Values estimated by a neural network for real and hypothetical materials.

TaRu3Ga2 (P4/mmm)
functional: ML-DFT (r2SCAN)
least unscreened plasma energy over polarisations: 3.63 eV

MoPd2Rh (I-4m2)
functional: ML-DFT (r2SCAN)
least unscreened plasma energy over polarisations: 4.59 eV